Machine-learning estimates, not calculations

tetragonal FeNi(101) on top of rutile IrO₂(100) / ML-estimated r²SCAN+rVV10 / work of separation: 4.06 J/m²
orthorhombic AlGaN₂(010) [wurtzite (10-10)] on top of tetragonal PtS(112) / ML-estimated r²SCAN+rVV10 / work of separation: 1.73 J/m²
cubic SrF₂(110) on top of tetragonal BaTe₂(112) / ML-estimated r²SCAN+rVV10 / work of separation: 0.54 J/m²
Fm-3m NiO(100) on Fd-3m Ge(100) / ML-estimated r²SCAN+rVV10 / work of separation: 0.83 J/m²
Fm-3m LaSb(100) on Pnma Sr2Sn(100) / ML-estimated r²SCAN+rVV10 (remark: this method failed a lab check: work of separation) / work of separation: 0.7 J/m²
cubic CoSi(110) on top of orthorhombic Ta₅B₆(010) / ML-estimated r²SCAN+rVV10 / work of separation: 3.7 J/m²
monoclinic CuAl(101̄) on top of orthorhombic FeP₂(010) / ML-estimated r²SCAN+rVV10 (remark: this method failed a lab check: work of separation) / work of separation: 2.26 J/m²
cubic YMg(100) on top of 413 MAX phase AlTi₄N₃(0001) / ML-estimated r²SCAN+rVV10 / work of separation: 2.94 J/m²
Ni(001) on a ζ-Fe2N-type V₂C(111) substrate / ML-estimated r²SCAN+rVV10 (remark: this method has passed no lab check, and failed one on pairs that react) / work of separation: 4.14 J/m²
trigonal Ag₂F(101̄0) on top of rutile RuO₂(101) / ML-estimated r²SCAN+rVV10 / work of separation: 1.28 J/m²
ε-GaSe(0001) on top of trigonal Nd₂O₂Se(011̄1) / ML-estimated r²SCAN+rVV10 / work of separation: 0.32 J/m²
Ga(010) on Al-ended AlB2(0001) (aluminium diboride structure) / ML-estimated r²SCAN+rVV10 (remark: this method has passed no lab check, and failed one on pairs that react) / work of separation: 1.75 J/m²
Cmcm ZrGe2(010) on I-4 Cu2ZnGeTe4(001) / ML-estimated r²SCAN+rVV10 (remark: this method failed a lab check: work of separation) / work of separation: 1.77 J/m²
Hf(0001) on a rock salt-type ZrC(110) substrate / ML-estimated r²SCAN+rVV10 (remark: this method has passed no lab check, and failed one on pairs that react) / work of separation: 4.55 J/m²
hexagonal Hf₅Si₃(101̄0) on top of tetragonal Si₃Ge(112) [diamond structure (110)] / ML-estimated r²SCAN+rVV10 (remark: this method failed a lab check: work of separation) / work of separation: 3.54 J/m²
fcc Ag(110) on top of orthorhombic CoGe₂(110) / ML-estimated r²SCAN+rVV10 / work of separation: 2.12 J/m²